Machine-learning estimates, not calculations

| Compound | Functional | Separation work [J m⁻²] |
|---|---|---|
| cubic Mo(110) on cubic Pd(100) | ML-predicted r2SCAN+rVV10 | 5.02 |
| cubic FeNi$_{3}$(110) on cubic Ni$_{3}$Si(110) | ML-predicted r2SCAN+rVV10 | 6.05 |